| crystal | symmetry | method | result |
|---|---|---|---|
| CsKSc2Mo4O16 | R-3, rhombohedral | ML-HSE | reflectance below the gap 0.071 |
| KPbTe2 | P21/c, monoclinic | ML-r²SCAN | estimated least direct gap 0.91 eV |